* RbNiIrS3 (P2_1/m): ML-DFT (r2SCAN) hole mass 3.0 m_e
* Cs2NpW3O12 (R-3m): ML-DFT (r2SCAN) (remark: without LO-TO splitting) top optical phonon 925 cm-1
* CaCuP4O12 (C2/c): ML-r2SCAN+U predicted band gap 2.7 eV
* Ac2MgTiO6 (R-3): ML-hybrid DFT (HSE06) electronic permittivity 4.4
* AlxGa1−xAs (x = 0.3125)/AlAs interface, (001) orientation, at the in-plane lattice constant of Si0.03Ge0.97: ML-HSE06 + SOC (remark: this method failed a lab check) hole barrier from the first layer into the second 0.4 eV
* TiNi7Hg3 (P-3): ML-DFT-PBEsol phonon-limited resistivity at 300 K 25 μΩ cm
* Sc2Si2O7(001) surface (P-1): ML-DFT (r2SCAN) ionization energy 7.5 eV
* amorphous Ta72La14Hf14 oxide: ML-r2SCAN+rVV10 (remark: a learned potential made the glass) formation energy -3.2 eV/atom
* amorphous germanium-antimony-sulfur (20 at.% Ge, 36 at.% Sb and 44 at.% S): ML-r2SCAN+rVV10 (remark: a learned potential made the glass) Young's modulus 26 GPa
* ordered LaNiGa0.5Al0.5 (P-6m2): ML-DFT (r2SCAN) plasma frequency 3.7 eV
* RhAl3O6 (R3): ML-r2SCAN+U (remark: without LO-TO splitting) top optical phonon 750 cm-1
* FeIr3Be16Al4 (P-43m): ML-DFT (r2SCAN) phonon-limited resistivity at 300 K 25 μΩ cm